Estimated by a model fitted to DFT

| crystal | space group | system | method | remark | result |
|---|---|---|---|---|---|
| zinc blende gallium arsenide | - | Mn interstitial migration, 3+ charge state | ML-predicted DFT (r2SCAN) | - | migration barrier 0.88 eV |
| α-Al2O3 | R-3c | Ag on Al's site next to interstitial Li | ML-predicted hybrid DFT (HSE06) | shallow levels aren't counted | (+/0) defect level above the top of the valence band 0.93 eV |
| hexagonal gallium nitride | - | Fe on the Ga site neighboring Nb on the Ga site | ML-estimated hybrid DFT (HSE06) | shallow levels aren't counted | (+/0) defect level below the bottom of the conduction band 0.56 eV |
| β-gallium oxide | - | Si interstitial migration, neutral charge state | ML-estimated DFT (r2SCAN) | - | migration barrier 0.55 eV |
| orthorhombic disilicon dinitride oxide (Si2N2O) | Cmc21 | C on the N site neighboring Y on the Si site | surrogate hybrid DFT (HSE06) | - | binding energy (positive means attraction) for (C_N-Y_Si)• from C_N× + Y_Si• 0.9 eV |
| argutite (germanium dioxide) | - | Li on the Ge site neighboring Sc on the Ge site | ML-hybrid DFT (HSE06) | shallow levels aren't counted | (-/2-) defect level above the top of the valence band 1.52 eV |
| 2H-aluminum nitride | - | La on the Al site neighboring Ta on the Al site | ML-hybrid DFT (HSE06) | shallow levels aren't counted | (0/-) defect level above the top of the valence band 5.33 eV |
| 4H-silicon carbide | P63mc | Ru on the Si site neighboring a vanadium interstitial | ML-predicted hybrid DFT (HSE06) | shallow levels aren't counted | (0/-) defect level above the top of the valence band 2.55 eV |
| anatase titanium dioxide | - | P interstitial migration, 1- charge state | surrogate DFT (r2SCAN) | - | migration barrier 1.39 eV |
| cubic carbon (C) | Fd-3m | substitutional Bi atom neighboring a Fe interstitial | ML-predicted hybrid DFT (HSE06) | shallow levels aren't counted | (-/2-) defect level above the top of the valence band 5.27 eV |
| alpha-quartz silica | - | Ba on the Si site neighboring N on the O site | ML-estimated hybrid DFT (HSE06) | shallow levels aren't counted | (-/2-) defect level above the top of the valence band 5.12 eV |
| ZnS | F-43m | Si migration by the vacancy mechanism, zinc-blende, on S's site, paired with a vacancy of S, charge 0 | ML-predicted DFT (r2SCAN) | - | migration barrier 2.16 eV |
| BN | F-43m | Ga on B's site next to interstitial Ni | ML-predicted hybrid DFT (HSE06) | - | binding energy (positive means attraction) for (Ga_B-Ni_i)′ from Ga_B× + Ni_i′ 1 eV |
| A-lanthanum oxide | - | Re on the La site neighboring a Li interstitial | surrogate hybrid DFT (HSE06) | shallow levels aren't counted | (2+/+) defect level above the top of the valence band 3.66 eV |
| 3C-gallium phosphide | - | Zn on the Ga site neighboring Zr on the Ga site | ML-estimated hybrid DFT (HSE06) | shallow levels aren't counted | (0/-) defect level above the top of the valence band 2.15 eV |
| silicon-I | - | substitutional Bi atom neighboring a Co interstitial | surrogate hybrid DFT (HSE06) | - | binding energy (positive means attraction) for neutral defects 0.24 eV |
| monoclinic HfO2 | P21/c | Si on O's site next to interstitial F | surrogate hybrid DFT (HSE06) | shallow levels aren't counted | (0/-) defect level above the top of the valence band 3.27 eV |
| zinc blende gallium antimonide | - | vacancy-mediated C diffusion on the Ga sublattice, neutral charge state | ML-predicted hybrid DFT (HSE06) | - | migration barrier 2.3 eV |
| monoclinic IGZO (InGaZnO4) | P2/m | Re on the Ga site neighboring Sc on the In site, ordered alloy | ML-estimated hybrid DFT (HSE06) | shallow levels aren't counted | (+/0) defect level above the top of the valence band 2.9 eV |
| bixbyite In2O3 | Ia-3 | Cu on In's site next to Zn on In's site | ML-predicted hybrid DFT (HSE06) | shallow levels aren't counted | (2-/3-) defect level above the top of the valence band 2.35 eV |
| monoclinic ZrO2 | P21/c | C on Zr's site next to interstitial Cr | ML-estimated hybrid DFT (HSE06) | shallow levels aren't counted | (4+/3+) defect level above the top of the valence band 0.3 eV |
| Si3N4 | P63/m | Zn migration by the interstitial mechanism, β-phase, charge 0 | ML-estimated hybrid DFT (HSE06) | - | migration barrier 0.16 eV |
| CuAu-I ordered InGaAs2 | P-4m2 | Nb on Ga's site next to Sn on In's site, an ordered alloy | ML-hybrid DFT (HSE06) | - | binding energy (positive means attraction) for neutral defects 0.06 eV |
| cubic scandium oxide | Ia-3 | Ba on the Sc site neighboring Sb on the Sc site | estimated hybrid DFT (HSE06) | - | binding energy (positive means attraction) for neutral defects 2.28 eV |
| rock salt magnesium oxide | - | C on the O site neighboring a Be interstitial | ML-hybrid DFT (HSE06) | - | binding energy (positive means attraction) for (C_O-Be_i)•••• from C_O•• + Be_i•• -0.8 eV |
| tungstenite (tungsten disulfide) | P63/mmc | La on the W site neighboring Ti on the W site | ML-predicted hybrid DFT (HSE06) | shallow levels aren't counted | (+/0) defect level above the top of the valence band 0.04 eV |
| sphalerite-type cadmium telluride | - | Cd vacancy defect neighboring an O interstitial | ML-estimated hybrid DFT (HSE06) | - | binding energy (positive means attraction) for (Vac_Cd-O_i)′ from Vac_Cd′ + O_i× 0.49 eV |
| tetragonal rutile tin dioxide | - | Se on the O site neighboring a H interstitial | ML-hybrid DFT (HSE06) | - | binding energy (positive means attraction) for neutral defects 0.15 eV |
| bixbyite yttrium oxide | - | I on the O site neighboring an O vacancy defect | surrogate hybrid DFT (HSE06) | - | binding energy (positive means attraction) for neutral defects 0.94 eV |
| CoSi2 | Fm-3m | Au migration by the vacancy mechanism, fluorite-type, on Si's site, paired with a vacancy of Si | estimated DFT (r2SCAN) | - | migration barrier 1.85 eV |
| zircon-type hafnium silicate | - | Fe interstitial migration, 2+ charge state | surrogate DFT (r2SCAN) | - | migration barrier 0.56 eV |
| cubic boron arsenide | F-43m | Be on the B site neighboring Mo on the B site | estimated hybrid DFT (HSE06) | shallow levels aren't counted | (2+/+) defect level above the top of the valence band 0.49 eV |